A fitted model's guesses (not simulated directly).

| formula | space group | case | functional | remark | result |
|---|---|---|---|---|---|
| Sc7Ga6GeOs6Pt5 | No. 156 | - | ML-DFT (r2SCAN) | without LO-TO splitting | top zone-centre optical mode 297 cm^-1 |
| PbRh6Ru3Pd2Ce2 | No. 8 | - | ML-DFT (r2SCAN) | - | E_form -0.3 eV/atom |
| Fe2ScErLi4O8 | No. 13 | - | ML-r2SCAN+U | - | E_form -2.6 eV/atom |
| BeSnAs2 | I-42d | In on Sn's site | ML-r2SCAN with HSE06 band edges | further charges may be stable | E(0/−1) - E_VBM 0.0 eV |
| cubic TiRu(110) deposited on TiO2(101) (I41/amd) | - | - | ML-r2SCAN+rVV10 | this method failed a lab check | ideal work of separation 2.2 J/m² |
| FeS (2L) | - | - | ML-r2SCAN+rVV10 | this method failed a lab check | W_sep 0.33 J/m² |
| SnZrBi2S6 | No. 166 | - | ML-r2SCAN+rVV10 | - | E_form -0.8 eV/atom |
| TaInLu2S7 | No. 74 | - | ML-DFT (r2SCAN) | - | total (electronic + ionic) dielectric constant 37 |
| Sb33S67 glass (at.%) | - | - | ML-r2SCAN+D3 | a learned potential made the glass | predicted band gap excluding tail states 1.5 eV |
| Ag2HgSiSe2O2 | Fmm2 | O vacancy, in the growth that favours it most | ML-r2SCAN with HSE06 band edges | further charges may be stable | defect formation enthalpy with the Fermi energy at midgap 1.3 eV |
| Fe2Ti | No. 227 | - | ML-DFT-PBEsol | - | electrical resistivity at 300 K 23 uOhm cm |
| (MgO)0.483(SiO2)0.368(Al2O3)0.149 glass | - | - | ML-DFT (r2SCAN) | a learned potential made the glass | E_form -3.0 eV/atom |